These calculated values have been blurred a little, so none is exact

c-BN, S replacing N neighboring an interstitial H atom / approximate DFT-HSE06 (remark: S_N–H_i(+2) is lower with its parts further apart) / transition level (0/2+) below E$_{c}$ 3.05 eV
baddeleyite-type HfO$_{2}$, Ba replacing Hf neighboring N replacing O / approximate DFT-HSE06 (remark: the host may rearrange around Ba_Hf–N_O(+3)) / triple donor level (2+/3+) below E$_{c}$ 4.73 eV
B1 MgO, B replacing Mg neighboring a Mg-site vacancy / approximate DFT-HSE06 / double donor level (+/2+) below E$_{c}$ 6.61 eV
zircon-type HfSiO$_{4}$, N replacing O neighboring Ti replacing Hf / approximate DFT-HSE06 / donor level (0/+) below E$_{c}$ 5.27 eV
3C-SiC (space group F$\bar{4}$3m), B replacing C neighboring P replacing Si / approximate DFT-HSE06 / donor level (0/+) below E$_{c}$ 2.55 eV
zinc-blende ZnS, Cl replacing S neighboring an interstitial H atom / approximate DFT-HSE06 (remark: Cl_S–H_i(+2) is lower with its parts further apart) / transition level (0/2+) below E$_{c}$ 1.94 eV
monoclinic ZrO$_{2}$, C replacing O neighboring F replacing O / approximate DFT-HSE06 / transition level (−/5+) below E$_{c}$ 1.81 eV
diamond (C), substitutional Al neighboring interstitial C / approximate DFT-HSE06 (remark: Al_C–C_i(+2) has rearranged away from the named sites) / transition level (0/2+) below E$_{c}$ 4.36 eV
zinc-blende AlAs (space group F$\bar{4}$3m), Al-site vacancy / approximate DFT-HSE06 (remark: v_Al can rearrange into a lower defect) / triple acceptor level (3−/2−) below E$_{c}$ 0.79 eV
monoclinic Ga$_{2}$O$_{3}$, Mg replacing Ga neighboring Zn replacing Ga / approximate DFT-HSE06 (remark: the host may rearrange around Mg_Ga–Zn_Ga(+1)) / donor level (0/+) below E$_{c}$ 3.6 eV
ordered Hf$_{0.5}$Zr$_{0.5}$O$_{2}$ (space group Pc), F replacing O neighboring an O-site vacancy, ordered mixed crystal / approximate DFT-HSE06 / donor level (0/+) below E$_{c}$ 0.54 eV
hexagonal La2O3 (space group P-3m1), Si on La's site next to Sr on La's site / approximate DFT-HSE06 / donor level (0/+) below E$_{c}$ 4.78 eV
α-Al$_{2}$O$_{3}$ (space group R$\bar{3}$c), La replacing Al neighboring an interstitial H atom / approximate DFT-HSE06 / transition level (−/+) below E$_{c}$ 2.04 eV
zinc-blende GaAs, C replacing As neighboring a Ga antisite on the As site / approximate DFT-HSE06 / double acceptor level (2−/−) below E$_{c}$ 0.33 eV
2H-AlN, Ga replacing Al neighboring Li replacing Al / approximate DFT-HSE06 / acceptor level (−/0) below E$_{c}$ 4.76 eV